Predictions of a model fitted to DFT for known or invented materials

At the ML model of a learned potential level, amorphous Ga$_{0.28}$Si$_{0.12}$Te$_{0.19}$S$_{0.41}$ shows a density of 3.5 g/cm³.
According to an ML model of a learned potential, amorphous Si45Al44La11 oxynitride with 37% N has a density of 3.4 g/cm³.
According to an ML model of a learned potential, amorphous Ge46Si21Se33 has a density of 4.2 g/cm³.
According to an ML model of a learned potential, amorphous Ge$_{0.17}$Si$_{0.14}$As$_{0.21}$Se$_{0.48}$ has a density of 4.0 g/cm³.
At the ML model of a learned potential level, amorphous Al72Mg23Ta5 oxide shows a density of 3.3 g/cm³.
At the ML model of a learned potential level, amorphous Sb41Ge7Ga7S45 shows a density of 4.5 g/cm³.
At the ML model of a learned potential level, amorphous Al$_{0.5}$Mg$_{0.46}$Si$_{0.04}$O$_{1.29}$ shows a density of 2.9 g/cm³.
According to an ML model of a learned potential, amorphous lanthanum silicon strontium oxynitride (Si/(La+Si+Sr) = 0.39, Sr/(La+Si+Sr) = 0.14, N/(N+O) = 0.2) has a density of 4.9 g/cm³.
According to an ML model of a learned potential, amorphous As6Te94 has a density of 5.8 g/cm³.
According to an ML model of a learned potential, amorphous Ge$_{0.03}$Si$_{0.2}$Te$_{0.35}$Se$_{0.42}$ has a density of 4.0 g/cm³.
At the ML model of a learned potential level, amorphous Ga$_{0.3}$Si$_{0.29}$Te$_{0.41}$ shows a density of 4.5 g/cm³.
At the ML model of a learned potential level, amorphous silicon aluminum oxynitride (Al/(Si+Al) = 0.2, N/(N+O) = 0.2) shows a density of 2.5 g/cm³.
At the ML model of a learned potential level, amorphous Mg40Si31Al29 oxide shows a density of 2.7 g/cm³.
According to an ML model of a learned potential, amorphous Ge$_{0.16}$Sb$_{0.08}$Te$_{0.27}$S$_{0.49}$ has a density of 3.8 g/cm³.
According to an ML model of a learned potential, amorphous Ge$_{0.03}$As$_{0.18}$Te$_{0.79}$ has a density of 5.6 g/cm³.
At the ML model of a learned potential level, amorphous Si61Ti39 oxynitride with 32% N shows a density of 3.1 g/cm³.